According to ML-HSE06 with spin-orbit coupling where it matters, averaged at 300 K, over all directions, MgPtO$_3$ (magnesium platinum oxide) in No. 63 has a mean hole mass in HSE06 of 2.25 mₑ.
According to ML-DFT-r2SCAN, intermetallic Ir$_2$VRh in No. 6 has a predicted band gap of 0.00 eV.
According to ML-r2SCAN with HSE06 band edges, a Zr$_3$Si$_2$ contact to gallium arsenide (001) (remark: this method failed a lab check) has an electron barrier of 0.57 eV.
At the ML-DFT-r2SCAN level, Fr$_2$BaNb$_2$O$_7$ (francium barium niobium oxide) in No. 12 (remark: without LO-TO splitting) shows a highest zone-center phonon frequency of 794 cm-1.
According to ML-DFT-PBEsol, Ta3Ir2 in R-3m has a shear modulus of 105 GPa.
At the ML-r2SCAN+rVV10 level, tetragonal Ca$_4$As$_2$O(101) on top of hexagonal SrAgP(10-10) (remark: this method failed a lab check) shows a work of separation of 1.04 J/m².
At the ML-DFT-r2SCAN level, rubidium orthoborate (Rb$_3$BO$_3$) in No. 186 shows a static dielectric constant of 7.1.
According to ML-r2SCAN+rVV10, monolayer BiOI on Sb(0001) has a unrelaxed work of separation of 0.23 J/m².
According to ML-DFT-r2SCAN, the (100) facet of intermetallic Ba$_4$Sr$_3$Y$_3$Ga$_8$ in No. 10 has a surface energy of 0.54 J/m2.
At the ML-r2SCAN+rVV10 level, the (201) surface of Co3Al2B2 in Cmmm shows a surface energy of 2.09 J/m2.
At the ML-DFT-r2SCAN level, amorphous B44Li30Al26 oxide (remark: a learned potential made the glass) shows a static dielectric constant of 5.90.
At the ML-DFT-r2SCAN level, intermetallic SrZnAuSn$_2$ in No. 119 shows a formation energy of -0.47 eV/atom.
According to ML-DFT-r2SCAN, amorphous Si78Ge17Ca5 oxide (remark: a learned potential made the glass) has a static dielectric constant of 4.56.
At the ML-DFT-r2SCAN level, the Sb–Ru exchange defect in CaRuSb$_2$ (calcium ruthenium antimonide) in No. 62 (charge: 0) shows an energy to exchange two nearby atoms of 2.99 eV.
According to ML-DFT-r2SCAN, the (111) surface of LaGa6 in Cmcm has a work function of 3.98 eV.
According to an ML model of a dielectric-dependent hybrid + SOC, the junction between lead metastannate and Ba$_{0.5}$Sr$_{0.5}$Zr$_{0.25}$Hf$_{0.75}$O$_3$ grown on KTaO$_3$(001) (remark: this method failed a lab check) has a hole barrier from the first layer into the second of 0.87 eV.
At the ML model of a dielectric-dependent hybrid + SOC level, Ba0.5Sr0.5ZrO3/K0.5Ag0.5Ta0.75Sb0.25O3 on SrTiO3(001) (remark: this method failed a lab check) shows an electron barrier from the first layer into the second of -1.35 eV.
At the ML-r2SCAN+rVV10 level, amorphous Nb$_2$O$_5$-HfO$_2$-P$_2$O$_5$-ZrO$_2$ (26.7 mol% HfO$_2$, 11.7 mol% P$_2$O$_5$ and 6.7 mol% ZrO$_2$, balance Nb$_2$O$_5$) (remark: a learned potential made the glass) shows a formation energy of -2.94 eV/atom.
According to ML-DFT-r2SCAN, the (110) facet of Ba$_2$CaCrO$_6$ (barium calcium chromium oxide) in No. 87 (from the bulk band edges) has an ionization energy of 4.15 eV.
At the ML-DFT-HSE06 level, NaMgAs (sodium magnesium arsenide) in No. 129 shows an electronic permittivity of 6.85.
At the ML-DD-r2SCANH with spin-orbit coupling level, PbZrO$_4$ (lead zirconium oxide) in No. 92 shows a predicted band gap of 3.25 eV.
At the ML-DFT-r2SCAN level, intermetallic Y$_4$AgGa$_{12}$ in No. 229 shows a plasma frequency of 4.15 eV.
At the ML-DFT-r2SCAN level, amorphous Mo$_{49}$Ta$_{29}$Zr$_{22}$ (remark: a learned potential made the glass) shows a formation energy of 0.19 eV/atom.
At the ML-DFT-r2SCAN level, manganese sulfide (MnS) in No. 131 (temp. 300 K) shows an isotopically pure lattice thermal conductivity of 13.3 W/(m K).